ML-r2SCAN meta-GGA gives Cu3SnS8 (space group R-3) a cohesive energy (E$_{coh}$) of 3.45 eV/atom.